Crystal & Theory & Remark & Mass density [g/cm^3] \\
\hline
amorphous Si45Al39Mg16 oxide & ML-r2SCAN+rVV10 & a learned potential made the glass & 2.69 \\
amorphous Co$_{0.79}$Y$_{0.18}$W$_{0.03}$ & ML-DFT (r2SCAN) & a learned potential made the glass & 7.86 \\
amorphous Zr$_{0.35}$Ti$_{0.32}$Sc$_{0.17}$Hf$_{0.16}$O$_{1.92}$ & ML-r2SCAN+rVV10 & a learned potential made the glass & 5.47 \\
amorphous Lu40Nb37K23 oxide & ML-r2SCAN+rVV10 & a learned potential made the glass & 6.06 \\
amorphous Zr$_{0.89}$Si$_{0.11}$O$_{2}$ & ML-r2SCAN+rVV10 & a learned potential made the glass & 5.18 \\
amorphous La$_{0.51}$Si$_{0.49}$O$_{1.75}$ & ML-r2SCAN+rVV10 & a learned potential made the glass & 4.71 \\
amorphous Al$_{0.88}$Mg$_{0.08}$P$_{0.04}$ & ML-DFT (r2SCAN) & a learned potential made the glass & 3.30 \\
amorphous Ta$_{0.56}$Ti$_{0.2}$Si$_{0.24}$ & ML-DFT (r2SCAN) & a learned potential made the glass & 11.63 \\
amorphous Ta$_{0.71}$Ga$_{0.19}$Ba$_{0.1}$O$_{2.16}$ & ML-r2SCAN+rVV10 & a learned potential made the glass & 7.01 \\
amorphous Ta$_{0.38}$Te$_{0.05}$Se$_{0.57}$ & ML-r2SCAN+rVV10 & a learned potential made the glass & 8.40 \\
amorphous Si39Sn33W16Ga12 oxide & ML-r2SCAN+rVV10 & a learned potential made the glass & 4.51 \\
amorphous Nb$_{0.26}$N$_{0.74}$ & ML-DFT (r2SCAN) & a learned potential made the glass & 4.79 \\
amorphous Ti$_{0.7}$Al$_{0.19}$La$_{0.11}$O$_{1.85}$ & ML-r2SCAN+rVV10 & a learned potential made the glass & 4.17 \\
amorphous Zr$_{0.66}$Al$_{0.14}$Ti$_{0.1}$Si$_{0.1}$O$_{1.93}$ & ML-r2SCAN+rVV10 & a learned potential made the glass & 4.77 \\
amorphous La55Al36Pb9 oxide & ML-r2SCAN+rVV10 & a learned potential made the glass & 5.63 \\
amorphous Ca$_{0.76}$Zn$_{0.18}$Sr$_{0.06}$O & ML-r2SCAN+rVV10 & a learned potential made the glass & 3.47 \\